Rough figures, taken from calculations and perturbed at random

We ran approximate HSE06 on the P_Si-O_i pair in 4H-SiC in P63mc and found that its complex binding energy for total charge +1 is -0.2 eV. When N on the O site paired with Si substituting for Hf in HfO2 in Pca21 is calculated with approximate HSE06, the fixed-charge binding energy for N_O(-1) + Si_Hf(0) → N_O–Si_Hf(-1) is -0.08 eV.